Formula  Symmetry  Method  Remark  Result
triclinic C12H9Cl4NO2  P-1  ML-r²SCAN+rVV10  -  hole mass 8.9 m_e
Se impurity in Al at T = 450 K  -  ML-r²SCAN  -  Gibbs energy of GB segregation -0.93 eV
amorphous SiO2/HfO2 with an oxide layer of 75% U and 25% Th  -  ML-r²SCAN  a learned potential made the glass; this method failed a lab check; the HfO2 is largely crystalline  threshold-voltage change (ΔV_TH) -0.243 V
orthorhombic Ni2In2O5(010) surface  Pbam  ML-r²SCAN  -  ionization potential (IP) 5.36 eV